compound & space group & system & method & average electron effective mass [m_e] \\
\hline
MgBeTe$_2$ & No. 143 & - & ML-r²SCAN+rVV10 & 0.48 \\
Rb4TlSbCl12 & P4/mmm & - & ML-r²SCAN+rVV10 & 0.69 \\
AgMnF6 & I-4m2 & - & ML-r²SCAN & 1.64 \\
RbPtLi & No. 51 & - & ML-r²SCAN+rVV10 & 0.47 \\
TiVMo2O6 & R3 & - & ML-r²SCAN+U & 8.1 \\
Li$_2$HgH$_8$PdBr$_{10}$N$_2$ & No. 225 & - & ML-r²SCAN+rVV10 & 0.47 \\
KTlBiF$_6$ & No. 143 & - & ML-r²SCAN & 2.46 \\
Ba2MnF7 & P6122 & - & ML-r²SCAN+U+rVV10 & 22.5 \\
In4TiRu(BO3)6 & P-1 & - & ML-r²SCAN & 1.75 \\
GaB$_3$PH$_{12}$N & No. 1 & - & ML-r²SCAN+rVV10 & 1.23 \\
Sr$_6$Ca$_9$Mn$_3$Zn$_5$Pt$_2$O$_{30}$ & No. 5 & - & ML-r²SCAN+U & 3.8 \\
C$_2$H$_6$O$_6$S$_2$Cd & No. 9 & - & ML-r²SCAN+rVV10 & 1.64 \\
Rb$_2$AuTaSe$_4$ & No. 70 & - & ML-r²SCAN+rVV10 & 1.67 \\
SrLaCaSbO$_6$ & No. 4 & carriers: electrons & ML-HSE06 with spin-orbit coupling where it matters, over all directions & 0.66 \\
H$_{22}$C$_{18}$SN$_6$O$_5$ & No. 15 & - & ML-r²SCAN+rVV10 & 9.4 \\
Rb$_2$BaCeS$_4$ & No. 74 & - & ML-r²SCAN+rVV10 & 30 \\
Sr$_2$Ti$_3$O$_8$ & No. 12 & - & ML-r²SCAN & 2.72 \\
C9H12ClCuN5O6 & P-1 & - & ML-r²SCAN+rVV10 & 24.1 \\
Bi$_6$H$_6$CdN$_{10}$O$_2$S & No. 2 & - & ML-r²SCAN+rVV10 & 0.54 \\
Sr$_3$Al$_2$O$_6$ & No. 155 & - & ML-r²SCAN & 0.44 \\
Mn(OH)Br & No. 82 & - & ML-r²SCAN+U & 0.39 \\
C$_6$H$_{10}$O & No. 15 & - & ML-r²SCAN+rVV10 & 3.8 \\
Ca$_2$ZrMoS$_6$ & No. 14 & - & ML-r²SCAN+U & 1.02 \\
Sc$_2$GaO$_4$ & No. 7 & - & ML-r²SCAN & 1.83 \\